Estimated by a model fitted to DFT

Formula, Functional, Remark, Ideal work of separation (W_sep) [J m⁻²]
film of orthorhombic SrRuO3(010) on trigonal SrSb2O6(10-12), surrogate r2SCAN+rVV10, this method failed a lab check: work of separation, 1.82
film of tetragonal Ba2ZnN2(001) on hexagonal LiO(10-12), surrogate r2SCAN+rVV10, -, 1.31
film of cubic V(110) on rhombohedral SnSb2Te4(0001), surrogate r2SCAN+rVV10, this method failed a lab check: work of separation, 2.33
film of cubic NdZn(110) on cubic LaNi2(111), surrogate r2SCAN+rVV10, -, 2.1
film of hexagonal Nb3S4(10-10) on tetragonal HfH2(112), surrogate r2SCAN+rVV10, -, 2.54
film of cubic Nb(110) on orthorhombic BaPdS2(110), surrogate r2SCAN+rVV10, this method failed a lab check: work of separation, 2.69
film of orthorhombic Ag2SeO4(001) on trigonal Mg3Nb6O11(0001), surrogate r2SCAN+rVV10, -, 1.56
film of cubic Au(110) on rhombohedral KNO3(11-20), surrogate r2SCAN+rVV10, this method failed a lab check: work of separation, 0.46